Crystal & Method & Mass density (ρ) [g/cm^3] \\
\hline
glassy GeSe9 & an ML model of a learned potential & 4.02 \\
glassy germanium-silicon-arsenic-selenium (7 at.% Ge, 10 at.% Si, 5 at.% As and 78 at.% Se) & an ML model of a learned potential & 3.74 \\
glassy Si15.8Y12.6Sc11O47.9N12.7 & an ML model of a learned potential & 3.89 \\
amorphous Ti40As40Y20 oxide & an ML model of a learned potential & 4.26 \\
amorphous Ge57S31Se12 & an ML model of a learned potential & 4.04 \\
glassy germanium-arsenic-antimony-selenium (8 at.% Ge, 24 at.% As, 4 at.% Sb and 64 at.% Se) & an ML model of a learned potential & 4.24 \\
glassy Si15.2Ta14.8Y4.7Sc1.4O38.3N25.5 & an ML model of a learned potential & 5.57 \\
glassy Y19.4Ga18.1Ta3.7O45.3N13.5 & an ML model of a learned potential & 5.24 \\
amorphous Si13Ge10Sb8Te26S43 & an ML model of a learned potential & 3.48 \\
amorphous Ta42Se33Sc25 oxynitride with 20% N & an ML model of a learned potential & 5.61 \\
glassy La22.5Si13.8Ta1.9O53.1N8.7 & an ML model of a learned potential & 5.34 \\
amorphous Si47Sr43Ti10 oxide & an ML model of a learned potential & 3.49 \\
glassy gallium-antimony-selenium (18 at.% Ga, 20 at.% Sb and 62 at.% Se) & an ML model of a learned potential & 4.98 \\
glassy silicon-antimony-tellurium (17 at.% Si, 41 at.% Sb and 42 at.% Te) & an ML model of a learned potential & 5.36 \\
amorphous As19Ge25Ga11Te40Se5 & an ML model of a learned potential & 5.13 \\
glassy Ge22.7Al12.8O64.5 & an ML model of a learned potential & 3.24 \\